Surrogate-model predictions

## crystalline InGaZnO4, with Ga and Zn ordered in rows, F_O-Sn_Zn complex
estimated HSE06 results
fixed-charge binding energy for F_O(+1) + Sn_Zn(+2) → F_O–Sn_Zn(+3): -1.06 eV

## rhombohedral LaAlO3 [R-3c], vacancy of Al next to a vacancy of Al
ML-HSE06 results
reaction energy gain for v_Al(0) + v_Al(0) → v_Al–v_Al(0): 1.1 eV

## monoclinic ZrO2, W-on-Zr substitution as a nearest neighbour of the Li_Zr substitutional defect
surrogate HSE06 results
remark: shallow levels aren't counted
thermodynamic charge transition level (+2/+1) from the valence band: 0.74 eV

## HfZrO4 [Pc], complex of the Ge_Zr substitutional defect and N at a site normally held by O at nearest-neighbour separation, an ordered alloy
ML-predicted HSE06 results
remark: shallow levels aren't counted
thermodynamic +1/-1 level above the valence band: 2.13 eV

## 2H-WS2 [P63/mmc], complex of Ca in place of one W atom and Re in place of one W atom
surrogate HSE06 results
reaction energy gain for Ca_W(-2) + Re_W(+1) → Ca_W–Re_W(-1): 1.08 eV

## 4H-SiC, P at a site normally held by Si and Co at an interstitial site on neighbouring sites
estimated HSE06 results
remark: shallow levels aren't counted
energy of the +2/+1 transition above the valence band top: 1.8 eV

## h-BN, Se_N-Na_i pair
ML-predicted HSE06 results
binding energy for all-neutral constituents: 2.44 eV

## 3C-GaP, single Ga vacancy with substitutional Sn on the Ga site as its nearest neighbour
ML-predicted HSE06 results
binding energy in the neutral charge state: 2.26 eV

## hexagonal GaN, one Zr atom in place of a host Ga atom immediately neighbouring Si substituting for Ga
estimated HSE06 results
reaction energy gain for Si_Ga(+1) + Zr_Ga(+1) → Si_Ga–Zr_Ga(+2): -0.38 eV

## cubic diamond (C), P on C's site next to interstitial Li
ML-HSE06 results
energy lowering upon pairing, P_C(0) + Li_i(0) → P_C–Li_i(0): 2.61 eV

## wurtzite AlN [P63mc], substitutional Si on the N sublattice next to Ta replacing an Al atom
ML-estimated HSE06 results
remark: shallow levels aren't counted
charge transition level (+2/+1) below the conduction band minimum: 4.35 eV

## anatase TiO2, Li_Ti-Zr_Ti complex
ML-estimated HSE06 results
remark: shallow levels aren't counted
+1/0 ionization level above the VBM: 1.02 eV